| Formula | Space group | Functional | Intensity reflection coefficient at 633 nm [%] |
|---|---|---|---|
| Ag4Cu6Ba | P-6m2, #187 | ML-r2SCAN | 73.8 |
| ZrMg2As2 | P-3m1 | ML-r2SCAN | 30.0 |
| Pd12YNd7Ca4 | Fmmm, #69 | ML-r2SCAN | 56.1 |
| Ba8Ag2Al | C2/m | ML-r2SCAN | 56.0 |
| MnZr3Y3N8 | R-3m, #166 | ML-r2SCAN | 20.0 |
| MoW2V | Fm-3m, #225 | ML-r2SCAN | 57.8 |
| Y4Ag2Sn2Sb | P21/m | ML-r2SCAN | 45.8 |
| Zr4Mg3Ge | C2/m | ML-r2SCAN | 55.0 |
| ZrGe2Si | P4/mmm | ML-r2SCAN | 64.5 |
| Zr5Ge4 | P6_3/mcm, #193 | ML-r2SCAN | 51.1 |
| FeNiON | Pnma, #62 | ML-r2SCAN | 46.4 |
| Au2AlNb2Ta2 | R3, #146 | ML-r2SCAN | 56.8 |
| Fe4TaSi | P-6m2, #187 | ML-r2SCAN | 58.4 |
| Pt6Rh5 | Immm, #71 | ML-r2SCAN | 79.3 |
| Mg4GaNiZr2 | Pm | ML-r2SCAN | 56.5 |
| RhRuSrSi2 | I-4m2, #119 | ML-r2SCAN | 46.3 |
| CuPdRu2Sc4 | R-3m, #166 | ML-r2SCAN | 53.1 |
| V2Tl2NbMn6Er6 | P-3m1, #164 | ML-r2SCAN | 52.9 |
| TaPdPt6 | P4/mmm | ML-r2SCAN | 63.8 |
| La2NRh4Sb3 | P-4m2, #115 | ML-r2SCAN | 45.2 |
| TcSc2 | R-3m, #166 | ML-r2SCAN | 53.9 |
| Ga2InTe4 | P-42m, #111 | ML-r²SCAN+rVV10 | 25.6 |
| Ca3IrGe3 | C2/m | ML-r2SCAN | 41.1 |
| TiSi2Mn2 | P4/mbm | ML-r2SCAN | 53.7 |
| Zn6Ag5Pd | P6_3/mmc, #194 | ML-r2SCAN | 88.2 |
| Au4MnZr | P4/mmm, #123 | ML-r2SCAN | 48.2 |
| GaSr4 | I4/m, #87 | ML-r2SCAN | 63.1 |
| Ni7Zn40ScMg4 | Fmmm, #69 | ML-r2SCAN | 68.8 |
| La2Pd4GaSb3 | P-4m2 | ML-r2SCAN | 47.3 |
| LaPd4Sn12 | Im-3 | ML-r2SCAN | 63.8 |
| Ir16Ag3Zr4Ho2Ca6 | Pmm2, #25 | ML-r2SCAN | 58.6 |
| Ga5In2Ca2Ba6 | P4/mmm, #123 | ML-r2SCAN | 56.4 |